# A fitted model's guesses for materials that may not exist (not calculations)

Calculations on rhombohedral Ca2FeAsO6 (#146) with ML-r2SCAN+U yield a vibrational Helmholtz free energy at 50 K of 67 meV atom⁻¹.
Calculations on trigonal potassium sulfite (K2SO3) (#147) with ML-r²SCAN yield a vibrational Helmholtz free energy at 50 K of 60 meV atom⁻¹.
Calculations on monoclinic As2Sb2Se3 (#8) with ML-r2SCAN+rVV10 yield a vibrational Helmholtz free energy at 50 K of 22 meV atom⁻¹.
Calculations on orthorhombic Y2Hg4Te3Se4 (#63) with ML-r²SCAN yield a vibrational Helmholtz free energy at 50 K of 16 meV atom⁻¹.
With ML-r²SCAN, we obtain for triclinic BaAgInF6 (#1) a vibrational Helmholtz free energy at 50 K of 38 meV atom⁻¹.
With ML-r2SCAN+rVV10, we obtain for orthorhombic silicon diarsenide (SiAs2) (#55) a vibrational Helmholtz free energy at 50 K of 41 meV atom⁻¹.
Calculations on hexagonal BaAlGe (#187) with ML-r²SCAN yield a vibrational Helmholtz free energy at 50 K of 26 meV atom⁻¹.
With ML-r²SCAN, we obtain for trigonal potassium hexafluorotantalate (KTaF6) (#163) a vibrational Helmholtz free energy at 50 K of 48 meV atom⁻¹.
With ML-r2SCAN+U, we obtain for triclinic CaTa2Mn2Zn3O12 (#1) a vibrational Helmholtz free energy at 50 K of 64 meV atom⁻¹.
Calculations on rhombohedral Sr3LaInO6 (#167) with ML-r²SCAN yield a vibrational Helmholtz free energy at 50 K of 45 meV atom⁻¹.
With ML-r²SCAN, we obtain for glauberite (sodium calcium sulfate) a vibrational Helmholtz free energy at 50 K of 84 meV atom⁻¹.
Calculations on tetragonal ZnBeSn2N4 (#82) with ML-r²SCAN yield a vibrational Helmholtz free energy at 50 K of 77 meV atom⁻¹.